The numbers that follow are not calculations or measurements: all are machine-learned estimates of what the specified method would give. Some random noise has been added.

The table lists the estimated hybrid DFT (HSE06) binding energy (positive if they attract) (between neutral defects) for a substitutional manganese atom complexed with a substitutional iron atom in diamond cubic Si (Fd-3m, No. 227) as 1.76 eV.
Result for the W interstitial attached to a single P2V defect in Si-I, estimated hybrid DFT (HSE06) level, sequential binding energy (energy with which the preformed neutral cluster holds one further neutral interstitial): 2.5 eV.
Result for one Na atom in an interstitial position attached to a vacancy with four Mg on neighbouring lattice sites in silicon-I, estimated hybrid DFT (HSE06) level, trapping energy (energy released when the neutral cluster binds one more neutral interstitial): 1.9 eV.
Modelling Mg on a lattice site paired with Pd at an interstitial site in α-germanium with estimated hybrid DFT (HSE06), one finds that the binding energy (positive if they attract) (between neutral defects) is 1.83 eV.
Q: What is the estimated hybrid DFT (HSE06) binding energy (positive if they attract) (between neutral defects) for the (Niᵢ + Sb(Si)) complex in zinc blende Si₀.₅Ge₀.₅ (F4̄3m, ordered alloy structure)? A: 0.1 eV.
Estimated hybrid DFT (HSE06) sequential binding energy (energy with which the preformed neutral cluster holds one further neutral interstitial) for a single Cl interstitial bound to the C2V cluster in diamond cubic Si (Fd-3m): about 4.3 eV.
We consider the Sb2B2V complex in α-Ge, for which the estimated hybrid DFT (HSE06) vacancy-dopant cluster binding energy (amount by which the neutral cluster lies below all its isolated neutral parts) is 3.5 eV.
Checked the estimated hybrid DFT (HSE06) sequential binding energy (energy with which the preformed neutral cluster holds one further neutral interstitial) for a single Mo interstitial held at the vacancy-centred Te4V cluster in diamond-cubic Ge (Fd-3m) and got 1.1 eV.
Next is the W_i defect held at the vacancy-dopant cluster Ge3V in Si-I, where estimated hybrid DFT (HSE06) puts the attachment energy (one extra neutral interstitial joining a neutral cluster, positive if bound) at 2.6 eV.
